A fitted model's guesses for known or invented materials.

[ML-r²SCAN] ScAg3Se3 (R-3): electron polaron binding = 16 meV
[ML-r²SCAN] Ac2La2Hf3O12 (P-1), (111) surface, from the bulk band edges: electron affinity = 1.3 eV